Neural-network predictions for materials that may not exist (not calculations):

As1 Ba1 H2 O5 Ta1 [I4̄]; ML-DFT (r2SCAN); effective mass (holes) 4.6 mₑ
S4 Se15 Sr6 Te2 [P1]; ML-r²SCAN+rVV10; effective mass (holes) 1.55 mₑ
Li8 Po1 Sb2 [Immm]; ML-DFT (r2SCAN); effective mass (holes) 0.46 mₑ
Ba1 Ga1 La1 O6 Ti1 [P2₁/m]; ML-DFT (r2SCAN); effective mass (holes) 2.27 mₑ
CdGaON [Pca21]; ML-r²SCAN+U; effective mass (holes) 1.46 mₑ
potassium hexachlorotechnetate [Fm3̄m]; ML-r²SCAN+rVV10; effective mass (holes) 2.40 mₑ
Ag1 O4 Pt1 Rh1 [Imma]; ML-DFT (r2SCAN); effective mass (holes) 3.3 mₑ
Ca1 Ge1 Mo6 Se9 Te5 [P4mm]; ML-r²SCAN+rVV10; effective mass (holes) 1.33 mₑ
I1 S1 Sc1 [Pmmn]; ML-r²SCAN+rVV10; effective mass (holes) 0.61 mₑ
Cl1 La1 O3 Se1 [P1̄]; ML-DFT (r2SCAN); effective mass (holes) 3.7 mₑ
Hg1 Li2 S1 Se3 Sn1 [P1]; ML-DFT (r2SCAN); effective mass (holes) 0.99 mₑ
BaLaSrAl2Si3O12(OH) [P21/m]; ML-DFT (r2SCAN); effective mass (holes) 7.2 mₑ
Mg3 Mn2 O7 [I4/mmm]; ML-r²SCAN+U; effective mass (holes) 2.41 mₑ
As1 Cr1 O6 Sn1 [P4₂nm]; ML-r²SCAN+U; effective mass (holes) 7.4 mₑ
C14H11FN2OS [P-1]; ML-r²SCAN+rVV10; effective mass (holes) 9.4 mₑ
cesium pentafluoroaluminate [Pmn2₁]; ML-DFT (r2SCAN); effective mass (holes) 19.2 mₑ
Ba3 Ir1 O6 Sc1 [R3̄c]; ML-DFT (r2SCAN); effective mass (holes) 3.7 mₑ
Cl4 I2 Zr3 [P3m1]; ML-r²SCAN+rVV10; effective mass (holes) 0.67 mₑ
Se15H18N2 [P-1]; ML-r²SCAN+rVV10; effective mass (holes) 4.0 mₑ
Ba2 Br1 O3 Tb1 [P4/nmm]; ML-DFT (r2SCAN); effective mass (holes) 1.92 mₑ
Fr2PdH6 [R3]; ML-DFT (r2SCAN); effective mass (holes) 3.7 mₑ
Eu3 O24 Rb9 S2 Sb6 [P1̄]; ML-DFT (r2SCAN); effective mass (holes) 32 mₑ
Ag2 Cd1 Se3 Te1 Ti1 [Cm]; ML-r²SCAN+rVV10; effective mass (holes) 0.78 mₑ
La1 P1 S1 [Pnma]; an ML model of a calculation of effective masses (r²SCAN on HSE06's structure, without spin-orbit coupling); average hole effective mass 0.97 mₑ